Surrogate-model predictions

1. monoclinic HfO2, first-neighbour pair formed by H at an interstitial site and one P atom in place of a host O atom: surrogate HSE06 stabilization energy of the pair in P_O(+3) + H_i(+1) → P_O–H_i(+4) -0.05 eV